Formula & Space group & Method & Predicted band-gap energy [eV] \\
\hline
Mg5ZnO6 & C2/m & ML-HSE06 & 5.62 \\
TlBa2VO6 & R-3 & ML-G0W0 with spin-orbit coupling & 2.53 \\
RuIn5S & P4/mmm & ML-HSE06 & 0.00 \\
Tl2O & P-3m1 & ML-HSE06+D3 & 0.83 \\